These calculated values have been blurred a little, so none is exact

At the approximate HSE06 level, the -1 state of P interstitial in SiGe, ordered as zinc blende (the real alloy is random) shows a migration barrier (in all three dimensions) of 0.99 eV.